Predictions of a model fitted to DFT for known or invented materials (not simulated directly).

formula & theory & remark & result \\
\hline
junction between In$_{0.3125}$Ga$_{0.6875}$Sb and In$_{0.25}$Al$_{0.75}$As$_{0.5}$Sb$_{0.5}$, coherently strained to (001)-oriented InP$_{0.625}$Sb$_{0.375}$ & ML-HSE06 with spin–orbit coupling & this method failed a lab check & conduction band offset ΔE$_c$ (positive if lower in In$_{0.3125}$Ga$_{0.6875}$Sb) 0.38 eV \\
AlP0.0625Sb0.9375/Zn0.625Cd0.375S0.375Se0.625 on Si0.75Ge0.25(001) & ML-HSE06 with spin–orbit coupling & this method failed a lab check & conduction band offset ΔE$_c$ (positive if lower in AlP$_{0.0625}$Sb$_{0.9375}$) -0.21 eV \\